Machine-learning estimates for real and hypothetical materials (not simulated directly).

ML-r²SCAN+rVV10 with HSE06 band edges predicts that Im-3m Na(111) on P-1 HfZrO4(101) [baddeleyite (-101)], fit 3 (remark: this method failed a lab check) has a Schottky barrier Φ_n of 0.62 eV.

ML-r²SCAN gives tetragonal Zn6V2AlTi3 (P4/mmm, No. 123) a shear elastic modulus of 71 GPa.

ML-r²SCAN predicts that hexagonal Al3NiTi2 (P6/mmm, No. 191) has a plasma frequency ω_p of 2.88 eV.

ML-r²SCAN+rVV10 with HSE06 band edges gives PbFCl-type BaHCl(001) with a cubic Pd13Te3(100) overlayer (remark: this method failed a lab check) a Schottky barrier Φ_n of 2.11 eV.

ML-r²SCAN, quasi-harmonic to first order gives FeNi3Rh2 (C2/m) an α_V/3 at 300 K (r2SCAN) of 10.6 ppm/°C.

ML-r²SCAN predicts that monoclinic Al4Lu2Ba6O15 (P2/c, No. 13) has a CBM effective mass of 0.54 m_e.

ML-HSE06 predicts that a (010)-oriented monoclinic V3Nb3Mg2Ge3Te14 surface (Cc, No. 9) (from the bulk band edges) has an ionization energy of 5.15 eV.

ML-r²SCAN with HSE06 band edges predicts that an In substitutional on Sn in rhombohedral SnZnO3 (R3c, No. 161) (in the growth that favours it most) (remark: further charges may be stable) has a defect formation energy at mid-gap of 1.44 eV.